ML estimates for known or invented materials (not first-principles results):

FeB4O7 [Cmcm, No. 63] by ML-r2SCAN+U, with HSE06's ε∞ -> ε_s 8.7
Ag2Ca(SeO3)2 [R-3m, No. 166] by ML-DFT (r2SCAN) -> ε_s 10.1
zinc tetracyanonickelate [P42/mcm, No. 132] by ML-DFT (r2SCAN) -> ε_s 3.62
Tb2Pt2O7 [Fd-3m] by ML-PBE0 -> ε_s 13.4
Hf4TeS3O16 [Ama2, No. 40] by ML-r2SCAN, with HSE06's ε∞ -> ε_s 12.8
NH4KPO3F·H2O [Pc] by ML-r2SCAN and r2SCAN+rVV10 -> ε_s 5.48
C9H7BN10 [P-1, No. 2] by ML-DFT (r2SCAN) -> ε_s 3.74
Fr2SnCl6 [P41, No. 76] by ML-r2SCAN and r2SCAN+rVV10 -> ε_s 5.59
BaZr6O13 [P-1] by ML-r2SCANh -> ε_s 20.0
Si3Sb2Au2O12 [P-1] by ML-DFT (r2SCAN) -> ε_s 6.52
LiAl5Te8 [P-42m, No. 111] by ML-HSEsol -> ε_s 8.8
Ba9Fe2O12 [P21/c, No. 14] by ML-B3LYP -> ε_s 22.3